Estimated by a model fitted to DFT

Within ML-r2SCAN, Co on interstitial sites, q = +3 in ZnO (P63mc) (wurtzite) is found to have an activation energy for migration of 1.15 eV.
Within surrogate r2SCAN, Mn(i) with charge +3 in hafnon, HfSiO4 is found to have a migration barrier of 0.66 eV.
Vacancy-mediated Nb_Zn (V_Zn partner) in charge state +1 in ZnSe (zinc-blende) was studied in ML-estimated r2SCAN, where its energy barrier for diffusion (excluding formation) equals 1.71 eV.
Migration of interstitial sulfur in AlAs (F-43m) (zinc-blende, charge -2) was studied in ML-predicted HSE06, where its diffusion barrier equals 1.44 eV.
Within surrogate HSE06, interstitially diffusing I carrying total charge -1 in Si3N4 (P63/m) (β-phase) is found to have a migration barrier of 0.1 eV.
Within ML-estimated HSE06, the 0 state of C_O + V_O complex in SnO (tetragonal) is found to have an energy barrier for diffusion (excluding formation) of 1.56 eV.
Fe migration by the interstitial mechanism in HfO2 (P21/c) (monoclinic, charge +1) was studied in surrogate r2SCAN, where its kinetic barrier to long-range diffusion equals 2.86 eV.
N interstitial with charge -3 in β-Ga2O3 was studied in ML-predicted r2SCAN, where its migration barrier equals 1.49 eV.
Within surrogate r2SCAN, Pt interstitial carrying total charge +1 in zinc-blende ZnS is found to have a migration enthalpy of 0.47 eV.
Within ML-estimated r2SCAN, interstitial Se diffusion in Y2O3 (Ia-3) (bixbyite, charge +4) is found to have a long-range migration barrier of 2.08 eV.
Pt migration by the interstitial mechanism in ZnTe (F-43m) (zinc-blende, charge 0) was studied in ML-predicted r2SCAN, where its long-range migration barrier equals 0.62 eV.
Co_int in the +3 charge state in C (diamond-cubic) was studied in surrogate r2SCAN, where its hopping barrier for long-range diffusion equals 1.82 eV.
Cu migration by the interstitial mechanism in SiO2 (P3221) (α-quartz, charge +2) was studied in ML-r2SCAN, where its rate-limiting migration barrier equals 0.14 eV.
Within ML-estimated r2SCAN, the S interstitial [+2] in zinc-blende InP is found to have a migration barrier of 1.27 eV.
Within ML-estimated HSE06, migration of interstitial iodine in BN (P63/mmc) (hexagonal, charge +1) is found to have a migration barrier of 0.24 eV.
Within ML-HSE06, interstitially diffusing B [-1] in rhombohedral LiTaO3 is found to have a migration barrier of 1.44 eV.
The Ta interstitial in the +3 charge state in bixbyite In2O3 was studied in ML-estimated r2SCAN, where its kinetic barrier to long-range diffusion equals 1.87 eV.
Within ML-estimated r2SCAN, the +1 state of O(C) diffusing via V(C) in SiC (4H) is found to have an activation energy for migration of 3.86 eV.
Within ML-estimated r2SCAN, Mn on interstitial sites [0] in InGaZnO4 (ordered crystalline) is found to have a long-range migration barrier of 0.42 eV.
The Al_N-V_N pair in TaN (P-6m2) (WC-type) was studied in ML-predicted r2SCAN, where its diffusion barrier equals 4.85 eV.
The +3 state of interstitial Nb atoms in SiGe (ordered zinc-blende) was studied in ML-estimated r2SCAN, where its diffusion barrier equals 1.78 eV.
Within estimated r2SCAN, the -5 state of the In_Zr-V_Zr pair in ZrO2 (tetragonal) is found to have a hopping barrier for long-range diffusion of 2.72 eV.
Interstitially diffusing W in charge state +4 in Al2O3 (C2/m) (θ-phase) was studied in estimated r2SCAN, where its activation energy for migration equals 1.79 eV.
Within ML-estimated r2SCAN, the F interstitial, q = -1 in CdTe (zinc-blende) is found to have an activation energy for migration of 0.93 eV.